Machine-learning estimates, not calculations

## cubic tantalum nitride (100)/hexagonal holmium(0001) interface
ML-estimated r²SCAN+rVV10 results
work of separation: 2.91 J/m²

## tetragonal Ta<sub>4</sub>N<sub>5</sub>(100)/rhombohedral bismuth selenide (0001) interface
ML-estimated r²SCAN+rVV10 results
remark: this method failed a lab check: work of separation
work of separation: 1.57 J/m²